## CS<sub>4</sub>Si<sub>4</sub>Sn in No. 119, (116) surface, from the bulk band edges
ML-r2SCAN+rVV10 results
ionization potential: 5.49 eV

## CuSnF6 in P-1, (101) surface, from the bulk band edges
ML-DFT-HSE06 results
ionization potential: 10.08 eV

## scheelite-type GeO<sub>4</sub>Zr, (001) surface, from the bulk band edges
ML-DFT-r2SCAN results
ionization potential: 7.96 eV

## MgO<sub>6</sub>Sr<sub>5</sub> in No. 12, (10-1) surface, from the bulk band edges
ML-DFT-r2SCAN results
ionization potential: 3.86 eV

## Ca<sub>2</sub>GeP<sub>2</sub> in No. 14, (001) surface, from the bulk band edges
ML-DFT-HSE06 results
ionization potential: 3.97 eV

## CoSO4 in P-1, (001) surface, from the bulk band edges
ML-DFT-HSE06 results
ionization potential: 8.81 eV

## Ga<sub>2</sub>GeSe<sub>4</sub> in No. 85, (101) surface, from the bulk band edges
ML-r2SCAN+rVV10 results
ionization potential: 5.60 eV

## InAl3N4 in Pmn21, (010) surface, from the bulk band edges
ML-DFT-r2SCAN results
ionization potential: 5.88 eV

## BBaGa<sub>2</sub>P<sub>3</sub> in No. 10, (110) surface, from the bulk band edges
ML-DFT-HSE06 results
ionization potential: 3.99 eV

## Bi3InW2O12 in C2/c, (40-1) surface, from the bulk band edges
ML-DFT-HSE06 results
ionization potential: 7.67 eV

## AuCs<sub>3</sub>La<sub>2</sub>S<sub>4</sub> in No. 11, (001) surface, from the bulk band edges
ML-DFT-r2SCAN results
ionization potential: 1.76 eV

## BaO<sub>4</sub>W in No. 141, (110) surface, from the bulk band edges
ML-DFT-r2SCAN results
ionization potential: 7.71 eV